Estimated by a model fitted to DFT

Calculations on an indium-on-zirconium substitution next to a carbon interstitial in monoclinic zirconium oxide in P2$_1$/c with ML-predicted HSE06 yield a pair binding energy (In$_{Zr}^{1-}$ + C$_{i}^{0}$ ⇌ (In$_{Zr}$–C$_{i}$)$^{1-}$, energy released on pairing) of 0.35 eV.